Estimated by a model fitted to DFT

crystal; method; remark; interfacial work of separation [J m-2]
film of Fm-3m Ir₂P (100) on Fm-3m CaO (100); ML-predicted r²SCAN+rVV10; this method failed a lab check: work of separation; 1.3
film of P2₁3 FeSi (100) on I-43m Ca₄Al₆O₁₃ (100); ML-predicted r²SCAN+rVV10; -; 1.4